| compound | theory | remark | energy of formation ΔE_f [eV per atom] |
|---|---|---|---|
| amorphous boron hafnium phosphorus oxide (Hf/(B+Hf+P) = 0.18, P/(B+Hf+P) = 0.17) | ML-r2SCAN+rVV10 | a learned potential made the glass | -2.73 |
| amorphous aluminum zirconium boron phosphorus oxide (Zr/(Al+Zr+B+P) = 0.2, B/(Al+Zr+B+P) = 0.16, P/(Al+Zr+B+P) = 0.05) | ML-r2SCAN+rVV10 | a learned potential made the glass | -3.16 |
| amorphous Co-B-Fe-Ta (13 at.% B, 11 at.% Fe and 8 at.% Ta, balance Co) | ML-r2SCAN meta-GGA | a learned potential made the glass | 0.03 |
| amorphous hafnium niobium oxide (Nb/(Hf+Nb) = 0.32) | ML-r2SCAN+rVV10 | a learned potential made the glass | -3.44 |
| amorphous aluminum hafnium lutetium lanthanum oxide (Hf/(Al+Hf+Lu+La) = 0.36, Lu/(Al+Hf+Lu+La) = 0.16, La/(Al+Hf+Lu+La) = 0.09) | ML-r2SCAN+rVV10 | a learned potential made the glass | -3.57 |
| amorphous PS3 | ML-r2SCAN+rVV10 | a learned potential made the glass | -0.12 |
| amorphous silicon tellurium lanthanum oxide (Te/(Si+Te+La) = 0.24, La/(Si+Te+La) = 0.12) | ML-r2SCAN+rVV10 | a learned potential made the glass | -2.60 |
| amorphous Fe-Zr-Co-P (24 at.% Zr, 13 at.% Co and 7 at.% P, balance Fe) | ML-r2SCAN meta-GGA | a learned potential made the glass | -0.11 |
| amorphous Co-Ta-Nb (19 at.% Ta and 10 at.% Nb, balance Co) | ML-r2SCAN meta-GGA | a learned potential made the glass | 0.06 |
| amorphous ITZO (Sn:In:Zn = 50:40:10) | ML-r2SCAN+rVV10 | a learned potential made the glass | -1.75 |
| amorphous tantalum silicon zirconium oxide (Si/(Ta+Si+Zr) = 0.24, Zr/(Ta+Si+Zr) = 0.04) | ML-r2SCAN+rVV10 | a learned potential made the glass | -3.03 |
| amorphous Te-Ga-Ge (27 at.% Ga and 11 at.% Ge, balance Te) | ML-r2SCAN+rVV10 | a learned potential made the glass | -0.16 |
| amorphous hafnium tantalum aluminum oxide (Ta/(Hf+Ta+Al) = 0.2, Al/(Hf+Ta+Al) = 0.13) | ML-r2SCAN+rVV10 | a learned potential made the glass | -3.53 |
| amorphous CaBSiAlON (14.1 at.% Ca, 11.4 at.% B, 11 at.% Si, 7.5 at.% Al, 39.2 at.% O and 16.8 at.% N) | ML-r2SCAN+rVV10 | a learned potential made the glass | -2.49 |
| amorphous Te-Sn-Ge-Sb (38 at.% Sn, 10 at.% Ge and 4 at.% Sb, balance Te) | ML-r2SCAN+rVV10 | a learned potential made the glass | -0.04 |
| amorphous gallium zirconium indium aluminum oxide (Zr/(Ga+Zr+In+Al) = 0.16, In/(Ga+Zr+In+Al) = 0.14, Al/(Ga+Zr+In+Al) = 0.08) | ML-r2SCAN+rVV10 | a learned potential made the glass | -2.35 |